Estimates, from a fitted model

For each compound: ML-estimated bandgap [eV]; ML-estimated Debye temperature θ_D [K]; ML-estimated melting point [K]
Bi2Te2.1S0.9 is 0.26 170 892
Fd-3m CsSb2 is 0.65 140 938
La2In0.297Y0.033BiS5 is 1.5 250 1553
CsAl5Hg4Te12 is 1.6 150 1022
NaScC2O6 is 5.7 510 1220
GaSb6Ru is 0.32 260 975
Be2Sn0.99Ge0.01SiAs4 is 1.4 390 1408
Tb4Ge3O12 is 5.1 400 2071
Ba0.22Sr0.78MoO4 is 4.4 340 1721
V2S1.9Se0.1O11 is 2.4 440 737
BaSn2BSe6 is 1.9 180 1024
TlCo2BCl2O3 is 3.4 230 1058
K2Ti6S13 is 0.72 290 1337
Hg3AsSe4Cl is 2.2 140 770
V6Ni7H4O24 is 2.2 510 1342
Te2WO5 is 2.4 240 1003
CsAlW0.02Mo1.98O8 is 4.1 290 1286
Hf2SN2 is 3.1 410 2665
Cu2C4Br5NF12 is 2.9 150 325
CrPSe4 is 1.0 210 1007
PrScSe3 is 1.3 260 1723
Li2CaP4O12 is 8.2 510 1099
CsO10 is 2.2 190 368
NdCd3P3 is 0.8 270 1307